Values estimated by a neural network for known or invented materials (not first-principles results):

a-Si0.65Ta0.29Al0.06O1.24N0.583 by ML-r²SCAN (remark: a learned potential made the glass) → estimated bandgap with tail states 2.48 eV
a-Si0.91Ta0.09O1.339N0.471 by ML-HSE06 (remark: a learned potential made the glass) → estimated bandgap with tail states 3.63 eV
amorphous As9Ge9Si16S66 by ML-HSE06 (remark: a learned potential made the glass) → estimated Eg excluding tail states 3.24 eV
a-As36Ge10Se38Te16 by ML-r2SCAN+D3 (remark: a learned potential made the glass) → estimated Eg excluding tail states 1.44 eV